Machine-learning estimates, not calculations

surrogate r2SCAN+rVV10 run on Li (110) with a LaBi (100) overlayer finished: work of separation = 0.96 J/m²
surrogate r2SCAN+rVV10 run on Pm-3m NdB6(111) on P63/mmc Re(0001) finished: work of separation = 3.27 J/m²
surrogate r2SCAN+rVV10 run on Pd₄Se (100) with a ZrW₂ (110) overlayer finished: work of separation = 5.25 J/m²
surrogate r2SCAN+rVV10 run on CaF₂ (110) with a Ta₂AlC (0001) overlayer (remark: this method failed a lab check: work of separation) finished: work of separation = 0.82 J/m²
surrogate r2SCAN+rVV10 run on SiC (111)B (F4̄3m) with a VIr₃ (100) overlayer (remark: this method failed a lab check: work of separation) finished: work of separation = 4.89 J/m²
surrogate r2SCAN+rVV10 run on Ni (111)–litharge-type PbO (001) interface (remark: this method failed a lab check: a work of adhesion's change between two substrates) finished: work of separation = 1.13 J/m²
surrogate r2SCAN+rVV10 run on LaGa₂ (0001) with a tetragonal MoO₂ (101) overlayer finished: work of separation = 2.94 J/m²
surrogate r2SCAN+rVV10 run on MgI₂ (0001) with a BaGeF₆ (112̄0) overlayer finished: work of separation = 0.18 J/m²
surrogate r2SCAN+rVV10 run on CdCl₂ (0001) with a CaTe (100) overlayer finished: work of separation = 0.21 J/m²
surrogate r2SCAN+rVV10 run on P42/mnm SnO2(100) on F-43m ScAuSn(110) finished: work of separation = 2.19 J/m²
surrogate r2SCAN+rVV10 run on Fm-3m ThGe(100) on Pmn21 WTe2(001) finished: work of separation = 0.75 J/m²
surrogate r2SCAN+rVV10 run on SrZn₂P₂ (101̄1) with a Hf₃Te₂ (001) overlayer (remark: this method failed a lab check: work of separation) finished: work of separation = 0.38 J/m²
surrogate r2SCAN+rVV10 run on A15 W (110) with an Ag (110) overlayer finished: work of separation = 3.16 J/m²
surrogate r2SCAN+rVV10 run on NiMnSb (110) with a NdTe (100) overlayer finished: work of separation = 1.31 J/m²
surrogate r2SCAN+rVV10 run on SrTiN₂ (001) with a Cu₂ZnSnS₄ (001) overlayer finished: work of separation = 1.39 J/m²
surrogate r2SCAN+rVV10 run on Ni₂Ge (100) with an Y₂BiO₂ (101) overlayer finished: work of separation = 1.6 J/m²
surrogate r2SCAN+rVV10 run on C2/m CuAl(001) on Fm-3m InTe(100) finished: work of separation = 1.31 J/m²
surrogate r2SCAN+rVV10 run on Na₃As (101̄0) with an Ag₃Sn (100) overlayer (remark: this method failed a lab check: work of separation) finished: work of separation = 0.68 J/m²
surrogate r2SCAN+rVV10 run on hexagonal GaN (101̄0) with a LiBr (100) overlayer finished: work of separation = 0.74 J/m²
surrogate r2SCAN+rVV10 run on P63/mmc Ti2InN(10-10) on P4/mmm TiAl(001) finished: work of separation = 2.65 J/m²
surrogate r2SCAN+rVV10 run on ZrN (100) with a TiC (100) overlayer finished: work of separation = 1.82 J/m²
surrogate r2SCAN+rVV10 run on V₃B₂ (100) with a Ti₂AlN (0001) overlayer finished: work of separation = 5.39 J/m²
surrogate r2SCAN+rVV10 run on TiW (111) [bcc (111)] with a Ni₃Sn₄ (100) overlayer finished: work of separation = 4.4 J/m²
surrogate r2SCAN+rVV10 run on Ni₂In₃ (0001) with a Hf₂S (101̄0) overlayer finished: work of separation = 2.07 J/m²